crystal, symmetry, case, method, result
NiSi₂(111)–1L HfS₂ interface, -, -, ML-r2SCAN+rVV10, unrelaxed W_sep 0.5 J m⁻²
SmAgTe₂, P4̄2₁m, "neutral Te vacancy, Te-rich chemical potentials", ML-r2SCAN+rVV10, ΔE_f 3.0 eV
VS₄(101̄) surface, C2/c, from the bulk band edges, ML-r2SCAN+rVV10, ionization potential 5.2 eV
non-crystalline Ga₁₂As₄₉Se₃₉ (at.%), -, -, an ML model of a learned potential, volumetric mass density 4.5 g/cm3